Surrogate-model predictions

At the ML-predicted r2SCAN level, interstitial Cr atoms with charge +1 in SiO2 (P3221) (α-quartz) shows a migration barrier of 0.33 eV. At the surrogate HSE06 level, the Be_Hf-Si_Hf pair in polar orthorhombic HfO2 (remark: shallow levels aren't counted) shows a thermodynamic -2/-4 level above the valence band of 5.34 eV. According to ML-estimated HSE06, one Ti atom in place of a host Si atom paired with C at an interstitial site at nearest-neighbour distance in 4H-SiC (P63mc) has a binding energy (positive if they attract) (Ti_Si(0) + C_i(0) → Ti_Si–C_i(0)) of 1.17 eV. According to ML-HSE06, a complex of vanadium at an interstitial site and Si incorporated on the O sublattice in corundum (Al2O3) (remark: shallow levels aren't counted) has a (6+/5+) thermodynamic transition level above the valence band edge of 1.45 eV. According to ML-estimated HSE06, a C_i interstitial paired with an extra, interstitial Si atom in diamond cubic Si (Fd-3m) has a binding energy (positive if they attract) (C_i(0) + Si_i(0) → C_i–Si_i(0)) of 3.27 eV. According to estimated HSE06, Mo on C's site next to interstitial C in diamond has a complex binding energy with E_F at the conduction band's bottom of 4.9 eV. At the ML-predicted HSE06 level, W on Ga's site next to Y on Ga's site in beta-Ga2O3 shows a fixed-charge binding energy (q = 0) of 0.07 eV. At the surrogate r2SCAN level, migration of interstitial Br in Cu2O (Pn-3m) (cuprite, charge +1) shows an activation energy for migration of 0.45 eV. According to ML-estimated HSE06, an empty B lattice site paired with a single Cu interstitial at nearest-neighbour distance in h-BN (P63/mmc) (remark: shallow levels aren't counted) has a 0/-1 thermodynamic level (from VBM) of 2.07 eV. According to estimated HSE06, a single In vacancy in the first coordination shell of a vacancy on the In sublattice in InGaZnO4 (P2/m) (an ordered alloy) has a binding energy (positive if they attract) (v_In(-2) + v_In(0) → v_In–v_In(-2)) of 1.21 eV. According to ML-estimated HSE06, Se on O's site next to Te on O's site in quartz-type GeO2 has a binding energy (positive if they attract) (Se_O(+2) + Te_O(+2) → Se_O–Te_O(+4)) of -0.09 eV. According to ML-estimated HSE06, C at a Mg site next to a N atom at an interstitial site in rock-salt MgO (remark: shallow levels aren't counted) has a transition level below conduction band (+5/+4) of 6.21 eV. According to estimated HSE06, As on Zr's site next to interstitial Cl in monoclinic ZrO2 has a pair binding energy (As_Zr(-3) + Cl_i(-1) → As_Zr–Cl_i(-4)) of 0.16 eV. At the ML-estimated HSE06 level, the +1 state of mobile interstitial Zr in zinc-blende CdTe shows a migration barrier of 1.26 eV. According to ML-HSE06, one Ca atom in place of a host Mo atom next to Te on the S sublattice in 2H-MoS2 (P63/mmc) has a pair binding energy for a Fermi level at the valence band's top of 0.77 eV. At the ML-r2SCAN level, Te on O moving with a neighbouring V_O carrying total charge +2 in bixbyite In2O3 shows a migration energy of 2.71 eV. According to ML-HSE06, the Zn_Ga-K_i complex in wurtzite GaN has a E_B (neutral) of 3.58 eV. According to ML-estimated HSE06, the nearest-neighbour configuration of Ga at a site normally held by Si and Ge at a site normally held by Si in hafnon, HfSiO4 (remark: shallow levels aren't counted) has a transition level above valence band (+1/0) of 0.35 eV. According to ML-estimated HSE06, substitutional N on the S site with Hf on the Zn sublattice as its nearest neighbour in zinc-blende ZnS (F-43m) has a pair binding energy at total charge +1 of 1.45 eV. At the ML-predicted HSE06 level, Ti in place of one Zr atom paired with a Be interstitial in HfZrO4 (Pc) (an ordered alloy) shows an energy lowering upon pairing, Ti_Zr(0) + Be_i(+2) → Ti_Zr–Be_i(+2) of 0.45 eV.